Crystal  Space group  Theory  Interband ε2 (1.5 eV)
Ni₆RuRh  Pmm2, No. 25  ML-DFT-r2SCAN  46.7
Al₂Tc₅V  P4mm, No. 99  ML-DFT-r2SCAN  32.4
GaNbRu₂  Fm3̄m, No. 225  ML-DFT-r2SCAN  18.0
Pd2CuSn  P4mm  ML-DFT-r2SCAN  10.3
Mn₃Sc₉Gd₃O₇  P4̄2m, No. 111  ML-DFT-r2SCAN  13.1
Ag₆GeO₈S  P4̄m2, No. 115  ML-DFT-r2SCAN  0.68
BiCo₄Y₆Se₁₃  C2/m, No. 12  ML-r2SCAN+rVV10  4.19
Mg3Pt2Al3  Cmcm  ML-DFT-r2SCAN  21.6
BaCoSb2  Cmcm  ML-r2SCAN+rVV10  16.4
ordered Mg₀.₅Zn₀.₅Al₂  Cmc2₁, No. 36  ML-DFT-r2SCAN  40.4
Zr2SiSb3  P-4m2  ML-DFT-r2SCAN  17.0
RhHf₆Ti₂  C2/m, No. 12  ML-DFT-r2SCAN  27.8
Ru₃Mo₃Y₂Ac₄  F4̄3m, No. 216  ML-DFT-r2SCAN  34.8
ScCa2Ag4  Immm  ML-DFT-r2SCAN  16.5
CaAgB6  P4/mmm  ML-DFT-r2SCAN  7.1
AgIr₂Co  R3̄m, No. 166  ML-DFT-r2SCAN  36.1
Mg₃Sn₄Ge₈Pd₂Pt₄  R3m, No. 160  ML-DFT-r2SCAN  19.9
AlIrV₄C₂  P6̄m2, No. 187  ML-DFT-r2SCAN  33.0
NbRu3Ga2  P4/mmm  ML-DFT-r2SCAN  15.2
Sc2Co2Si2C  C2/m  ML-DFT-r2SCAN  19.2
Bi₃C₄Al  P4/mmm, No. 123  ML-DFT-r2SCAN  10.0
PtY₂Ge  P2₁/m, No. 11  ML-DFT-r2SCAN  24.8
AlPd₅Ti  P4/mmm, No. 123  ML-DFT-r2SCAN  28.8
Ca2Rh3CuAl4  P-4m2  ML-DFT-r2SCAN  20.1
Rh₂Ca₃P₃  Cmcm, No. 63  ML-DFT-r2SCAN  13.3
Pd₉LaSr₂  R3̄m, No. 166  ML-DFT-r2SCAN  29.5
Ca4GeZn  P4/mmm  ML-DFT-r2SCAN  15.6
SrScAl2Ru  I4/mmm  ML-DFT-r2SCAN  15.0
Pd₄Ba₄Ca  I4/m, No. 87  ML-DFT-r2SCAN  15.2
Be₇PdSr₂  P4̄m2, No. 115  ML-DFT-r2SCAN  18.2
PtTa₂Mg₂  I4/mmm, No. 139  ML-DFT-r2SCAN  32.3
Co₃LaSb₂  Imma, No. 74  ML-DFT-r2SCAN  20.0